Source of all values: a machine-learned model estimating the named method's output, not calculations or measurements. Some random noise has been added.

As for the nearest-neighbour configuration of interstitial F and Cu at a site normally held by Ge in Ge, the binding energy (energy released when two neutral defects form a neutral pair) with estimated HSE06 comes out at 0.85 eV.
The predicted segregation energy per dopant atom for Li at an interstitial site at the CoSi2/Ge(110) interface (remark: an idealized interface), using estimated r2SCAN, is about -0.6 eV.
According to estimated r2SCAN, the segregation energy (final minus initial energy as the dopant leaves the semiconductor interior for the best interface site) for an interstitial Cl atom at an interface site in the TaCr2/Si(111) stack (remark: an idealized interface) equals about -2.7 eV.
The estimated r2SCAN relaxed film-substrate work of separation for the Ni(001)/PtCoO2(01-12) (delafossite structure) interface with 5.8 atoms/nm² of Zr (remark: not checked against measurements) is 2.89 J/m².
